Surrogate-model predictions

crystal, functional, work of separation [J/m^2]
tetragonal NbAs(001) with a hexagonal AuSn(10-11) overlayer, ML-r²SCAN+rVV10, 2.97
L12 HfIr3(111) with a CsCl-type YbIn(110) overlayer, ML-r²SCAN+rVV10, 3.15